Estimates from a network trained on simulations for possibly hypothetical materials.

Q: What does ML-r2SCAN give for orthorhombic In5 La5 Mg4 Ru3 [P2₁2₁2₁]?
A: The largest atomic moment is 0.18 μB.

Q: What does ML-r2SCAN+rVV10 shifted to the HSE06 gap give for Ba2SrBi2 [P-3m1]?
A: The onset of direct absorption at 1 per μm is 1.0 eV.

Task: estimate the ML-r2SCAN+U result for monoclinic ordered Ba₀.₁₂₅Sr₀.₈₇₅Hf₀.₃₇₅Ti₀.₆₂₅O₃ [Cm].
Answer: net magnetic moment 0.00 μB/atom

Task: estimate the ML-r2SCAN result for La6YMg2 [Fmmm].
Answer: elastic constant (C11) 47 GPa